Approximate values from a learned model for known or invented materials (not calculations)

ML-r²SCAN run on Al3Sc (space group Pm-3m) finished: shear modulus = 80 GPa
ML-r2SCAN+rVV10 run on MoSi2(001) grown on Ca3Ti2O7(100) (remark: this method failed a lab check) finished: work of separation = 1.44 J/m²
ML-r²SCAN run on amorphous Co60P24Ta9Cr7 (remark: a learned potential made the glass) finished: density = 9.01 g/cm³
ML-r2SCAN with HSE06 band edges run on TiC on CdTe(001) (remark: this method failed a lab check) finished: electron barrier = 0.30 eV
ML-r²SCAN run on Fe2CrNb3Ge2 (space group Pna21) finished: estimated band gap = 0.00 eV
ML-r2SCAN+U run on Tc3CrNb3Ta3O24 (space group P2) finished: hole mass = 9.1 m_e
ML-r2SCAN+rVV10 run on P63/mmc Sr(10-11) on I4/mcm CuAl2(110) (remark: this method failed a lab check) finished: work of separation = 1.75 J/m²
ML-r2SCAN+rVV10 run on glassy Ge0.29Te0.43S0.28 (remark: a learned potential made the glass) finished: density = 4.47 g/cm³
ML-r2SCAN+rVV10 run on RhTe(10-10) grown on InGaAs2(100) [zincblende (110)] (remark: this method failed a lab check) finished: work of separation = 0.79 J/m²
ML-r²SCAN run on Ca in Cu at 450 K finished: free energy of segregation to grain boundaries = -1.41 eV
ML-r²SCAN run on Al5Fe6V (space group C2/m) finished: plasma frequency = 1.86 eV
ML-HSE06 with spin–orbit coupling run on junction between Cd0.8125Mg0.1875S0.8125Te0.1875 and AlAs0.3125Sb0.6875 on a (001) AlAs0.3125Sb0.6875 substrate (remark: this method failed a lab check) finished: hole barrier from the first layer into the second = -1.18 eV
ML-r²SCAN run on GaMnCo2 (space group Fm-3m), Co_Mn + Mn_Co antisite pair, charge: 0 finished: energy to exchange two nearby atoms = -0.04 eV
ML-r2SCAN+rVV10 run on BL Nb2NiSe4 (remark: this method failed a lab check) finished: work of separation = 0.377 J/m²
ML-r2SCAN+rVV10 run on P6/mmm MgB2(0001) on Cmcm La3TaO7(100) (remark: this method failed a lab check) finished: work of separation = 0.98 J/m²
ML-r²SCAN run on Te6MoIr4 (space group P3m1) finished: bulk modulus = 83 GPa
ML-r2SCAN+rVV10 with HSE06 band edges run on RhTe(10-10)/ZnGa2O4(110) stack (remark: this method failed a lab check) finished: electron barrier = 1.20 eV
ML-r2SCAN+U+rVV10 and PBEsol+U run on Cr3Ca7Rb7SeBr28 (space group Pnma) finished: static dielectric constant = 6.9
an ML model of a learned potential run on amorphous Sb69Er31 oxynitride with 11% N finished: density = 5.39 g/cm³
ML-r2SCAN+rVV10 with HSE06 band edges run on film of RbErO2(0001) on CaHI(001) (remark: 4f levels left out) finished: valence offset (film less substrate) = 3.02 eV
an ML model of a dielectric-dependent hybrid with spin–orbit coupling run on junction between β-Al0.75In0.25GaO3 and β-Al1.25Ga0.75O3 on a (010) β-Al0.25Ga1.75O3 substrate (remark: this method failed a lab check) finished: electron barrier from the first layer into the second = 0.81 eV
ML-r²SCAN run on Pb2CuZr2MgO10 (space group C2/c) finished: electron effective mass = 0.69 electron masses
ML-HSE run on Ta4InBi3O16 (space group P2) finished: estimated band gap = 4.26 eV
ML-r²SCAN run on In9Cu6MgTb2 (space group P6/mmm) finished: phonon-limited resistivity at 300 K = 19.7 μΩ cm
ML-r²SCAN run on Sr5Ge3/InAlP2(001) interface finished: interface energy = -0.74 J/m²
ML-r²SCAN run on GaPtPdTi (space group R3m) finished: shear modulus = 39.0 GPa
ML-r2SCAN with hybrid band edges run on amorphous HfZrO4/AlGaAs2 interface (remark: a learned potential made the glass; this method failed a lab check) finished: electron barrier = 1.04 eV
ML-r²SCAN run on AlNaO2 (space group I-42d), Na_Al + Al_Na antisite pair, charge: 0 finished: energy to exchange two nearby atoms = 3.91 eV
ML-r²SCAN run on Na3O5(010) surface (space group Cmcm) finished: adsorption energy of CO by r2SCAN = -0.70 eV
ML-r²SCAN run on Ti3ZnC2 (space group P63/mmc) finished: plasma frequency = 3.64 eV
ML-r2SCAN+rVV10 run on glassy Bi0.95P0.05O1.55 (remark: a learned potential made the glass) finished: formation energy = -1.38 eV/atom
ML-r2SCAN+D4 run on AsBrF2 (space group Cmc21) finished: estimated band gap = 4.50 eV